# A fitted model's guesses for known or invented materials (not simulated directly)

With ML-r²SCAN, we obtain for Ag2LaBiS4 (silver lanthanum bismuth sulfide) (space group I-4, #82) a phonon contribution to the Helmholtz free energy (T = 50 K) of 23 meV atom⁻¹. With ML-r²SCAN+U, we obtain for Ca2CoO4 (calcium cobalt oxide) (space group P4122, #91) a phonon contribution to the Helmholtz free energy (T = 50 K) of 66 meV atom⁻¹. With ML-r²SCAN, we obtain for PdAgUBr3F5 (space group Cc, #9) a phonon contribution to the Helmholtz free energy (T = 50 K) of 32 meV atom⁻¹. Calculations on MgNdNi2Sb2 (magnesium neodymium nickel antimonide) (space group I-42d, #122) with ML-r²SCAN yield a phonon contribution to the Helmholtz free energy (T = 50 K) of 28 meV atom⁻¹. Calculations on Bi4Ge5BO17F (space group P1, #1) with ML-r²SCAN yield a phonon contribution to the Helmholtz free energy (T = 50 K) of 71 meV atom⁻¹. With ML-r²SCAN+U+rVV10, we obtain for FeI2 (iron iodide) (space group C2/m, #12) a phonon contribution to the Helmholtz free energy (T = 50 K) of 17 meV atom⁻¹. Calculations on BaSe2F10 (space group C2/c, #15) with ML-r²SCAN+rVV10 yield a phonon contribution to the Helmholtz free energy (T = 50 K) of 51 meV atom⁻¹. Calculations on InMo3Te3 (indium molybdenum telluride) (space group P63/m, #176) with ML-r²SCAN yield a phonon contribution to the Helmholtz free energy (T = 50 K) of 24 meV atom⁻¹.